Output of a DFT surrogate (not first-principles results).

Formula, Symmetry, Case, Theory, Result
ScPO4 (100) covered by Ni (111), -, -, ML-r2SCAN+rVV10 with HSE06 band edges, electron barrier 2.2 eV
Ga2S3 (gallium(III) sulfide), R-3c, "(10-11)-oriented surface, from the bulk band edges", ML-HSE06, ionization energy 7.2 eV